{"formula": "YSn2", "sg": "No. 63", "xc": "ML-r²SCAN", "ρ × λ (worst axis) [×10⁻¹⁶ Ω m²]": 25}
{"formula": "Sc2Cr3Co", "sg": "No. 166", "xc": "ML-r²SCAN", "cohesive energy Ec including the spin-orbit interaction [eV per atom]": 3.9}
{"formula": "LaMgH5", "sg": "No. 63", "xc": "ML-r²SCAN + spin-orbit coupling", "valence-band linear Rashba/Dresselhaus spin-splitting coefficient [eV Å]": 0.000}
{"formula": "MgZrPdCu", "sg": "No. 216", "xc": "ML-r²SCAN", "light transmittance τv of a 10 nm layer [%]": 37}
{"formula": "Zr4PdZn", "sg": "No. 123", "xc": "ML-r²SCAN", "C66 [GPa]": 41}
{"formula": "Rb2PdI2Cl4", "sg": "No. 139", "xc": "ML-r²SCAN+rVV10", "estimated min. direct gap (incl. SOC) [eV]": 0.7}
{"formula": "P3Pd3Sn2", "sg": "No. 47", "xc": "ML-r²SCAN", "largest principal value of ωp [eV]": 4.8}
{"formula": "Sr2PtBr6", "sg": "No. 225", "xc": "ML-r²SCAN + spin-orbit coupling", "r2SCAN+SOC band gap [eV]": 1.4}
{"formula": "Cu6Ge4W5Se3S16", "sg": "No. 81", "xc": "ML-r²SCAN", "mean vibrational frequency [cm-1]": 227}
{"formula": "Co3Al2Ge3O12", "sg": "No. 230", "xc": "ML-r²SCAN+U", "maximum atomic magnetic moment μ_max [μB]": 2.8}
{"formula": "SiAgZn4", "sg": "No. 12", "xc": "ML-r²SCAN", "unscreened plasma energy (minimum over polarisation directions) [eV]": 5.4}
{"formula": "CaHf5O11", "sg": "No. 63", "xc": "ML-r²SCAN", "C44 [GPa]": 62}